# Estimates from a network trained on simulations for known or invented materials (not simulated directly)

Compound, Space group, Functional, Result
high-pressure cubic PdF₂, -, ML-r²SCAN and HSE06, total infrared intensity 665 km/mol
cubic GaTl₂LiF₆, "Fm3̄m, no. 225", ML-r²SCAN + spin-orbit coupling, conduction spin splitting 0.0 meV